Throughout this document, values are a machine-learned model's estimates of what the named functional would produce, not calculations or measurements. Some random noise has been added.

The ML-DFT-HSE06 binding energy (positive if they attract) (between neutral defects) for the (Ga_Si–Sn_Si) defect complex in zinc blende Si0.5Ge0.5 (ordered alloy) is 0.7 eV.
Within ML-DFT-HSE06, the attachment energy (one extra neutral interstitial joining a neutral cluster, positive if bound) for one cobalt atom in an interstitial position attached to the BV complex in silicon (Si) comes to 4.29 eV.
Using ML-DFT-HSE06, we find that the pairing energy (> 0 is attractive) for neutral pair from neutral constituents for a hafnium interstitial defect neighboring a manganese interstitial defect (Hf_i–Mn_i) in zinc-blende SiGe (ordered alloy phase) is 1.52 eV.
As for a complex of one vacancy and four Sb on adjoining lattice sites in diamond-cubic Ge with the niobium interstitial attached, the interstitial detachment energy (cost of moving the added interstitial far from the cluster, all species neutral) with ML-DFT-HSE06 comes out at 1.40 eV.
